Every entry in this file is a machine-learned estimate of what the listed functional would return, not a calculated or measured result. Some random noise has been added.

Within surrogate r2SCAN, the segregation energy per atom (most stable interface position minus a position inside the semiconductor) for P substituting for Si where amorphous HfTiO4 meets Si(001) (remark: an idealized interface; a learned potential made the glass) comes to about -0.2 eV.
With the surrogate r2SCAN functional, the minimum segregation energy (interface minus semiconductor interior, at the most favourable site) for PtGe on Si(001) with one H atom in an interstitial position at the interface (remark: an idealized interface) works out to about -0.7 eV.
The segregation energy (minimum dopant energy over interface sites minus its energy within the semiconductor) that surrogate r2SCAN assigns to PdGa on Si(001) with the Sc_i defect at the interface (remark: an idealized interface) is -2.7 eV.
[surrogate r2SCAN] The interfacial dopant segregation energy for the Ti3Ir/Ge(111) heterointerface hosting an interstitial Ni atom (remark: an idealized interface) is about -1.67 eV.
The table lists the surrogate r2SCAN interfacial dopant segregation energy for Al at a site normally held by Si sitting between the Zn film and the Si(001) surface (remark: an idealized interface) as about -1.0 eV.
The surrogate r2SCAN result for the interface segregation energy of the Fe_i defect at the SiGe(110) face beneath a layer of Ti5Ge3 (remark: an idealized interface) is about -2.0 eV.
Using surrogate r2SCAN, we find that the interface segregation energy (lowest-energy interface site minus semiconductor bulk site) for the Hf interstitial at the plane of contact between CoSi and Ge(111) (remark: an idealized interface) is -2.8 eV.
At the surrogate r2SCAN level, the dopant segregation energy for an interface between Ir2Si (Co2Si type) and Ge(001) containing a single C atom replacing Ge (remark: an idealized interface) is -0.6 eV.
The surrogate r2SCAN best-site segregation energy (interface minus semiconductor interior) for an extra C atom between lattice sites in the interfacial region of RhIn/Si(001) (remark: an idealized interface) is -2.2 eV.
For a system consisting of a single Mo interstitial at the buried interface of Sc-covered Si(001) (remark: an idealized interface), the surrogate r2SCAN interface segregation energy is -2.2 eV.
For an interstitial Ni atom at an interface site in the amorphous HfSiO4/Si(001) stack (remark: an idealized interface; a learned potential made the glass), the best-site segregation energy (interface minus semiconductor interior) expected from surrogate r2SCAN is -0.2 eV.
The segregation energy per dopant atom that surrogate r2SCAN assigns to a single Ni interstitial at the interface between Rh2Ge (Co2Si type) and SiGe(001) (remark: an idealized interface) is -1.77 eV.
Q: What is the surrogate r2SCAN interface segregation energy (lowest-energy interface site minus semiconductor bulk site) for a substitutional Bi atom at the Si(111) face beneath a layer of Ti3Rh5 (remark: an idealized interface)? A: about -1.36 eV.
If you need the interfacial segregation energy for the Li (bcc)/Ge(001) interface with the Zn-on-Ge substitution (remark: an idealized interface), surrogate r2SCAN gives -1.4 eV.
